# Properties predicted by machine learning for real and hypothetical materials (not simulated directly)

amorphous SiO2/HfO2 with an oxide layer of 75% V and 25% Mo / ML-r²SCAN (remark: a learned potential made the glass; this method failed a lab check; the HfO2 is largely crystalline) / change in threshold voltage: -0.239 V
monoclinic Li2 Si1 Te4 Zn1 in Pc, lanthanum dopant on a lithium site / ML-r²SCAN with HSE06 band edges (remark: further charges may be stable) / trap level E_t − E_v (+1/0): 1.49 eV
MgBeSe2 in I-42d, Al on Be's site, in the growth that favours it most / ML-r²SCAN with HSE06 band edges (remark: further charges may be stable) / defect formation energy with E_F halfway between the VBM and CBM: -0.19 eV
orthorhombic Co16 Ir1 Rh7 Sn16 Y8 in Imm2, (011) surface plane / ML-RPBE / ΔE_NH2* (RPBE): -0.57 eV
orthorhombic O4 P1 V1 in Cmcm, (001) surface plane, from the bulk band edges / ML-r²SCAN+U / VBM depth below vacuum: 5.30 eV
bilayer PaCl3 / ML-r²SCAN+rVV10 (remark: this method failed a lab check) / work of separation W_sep: 0.224 J/m^2
Ge0.75Si0.25/Ge0.25Si0.75 interface, (001) orientation, at the in-plane lattice constant of GaP0.875Sb0.125 / ML-HSE06+SOC (remark: this method failed a lab check) / barrier height for holes going from Si0.25Ge0.75 to Si0.75Ge0.25: 0.47 eV
trigonal La4 Mo3 O11 Ta1 in P312 / ML-r²SCAN / predicted band gap: 0.18 eV